Estimates from a network trained on simulations for materials that may not exist (not first-principles results)

Compound, Space group, System, Functional, Remark, Result
NaLuS₂(101̄4) (R3̄m) on Al₂O₃(011̄2) (R3̄c), -, -, ML-r²SCAN+rVV10, this method failed a lab check, work of separation per unit area 1.0 J/m2
Ru₂SnTh₂Se₇(001) surface, "Imma, No. 74", -, ML-r²SCAN+rVV10, -, ionization potential 4.7 eV
V₂Mg₃O₈, "R3̄m, No. 166", "F_O, at the allowed chemical potentials that minimize its formation energy", ML-r²SCAN with HSE06 band edges, further charges may be stable, E_form (E_F at midgap) 0.6 eV
Hf on an AlN(0001) substrate, -, -, ML-r²SCAN with HSE06 band edges, this method failed a lab check, n-SBH 3.0 eV